Estimates, from a fitted model

For each compound: ML-estimated highest optical phonon frequency [cm⁻¹]; ML-estimated Debye temperature θ_D [K]
K$_{0.85}$Cs$_{0.15}$VOF$_4$: 1030 240
TlAg(CSb)2: 965 170
CaNaP: 262 410
SmAsSe4: 283 200
CrAuO$_2$: 688 340
ZnMnS$_3$: 407 330
Na$_2$NiW$_2$O$_8$ (No. 2): 915 370
K$_2$SeS$_4$: 455 200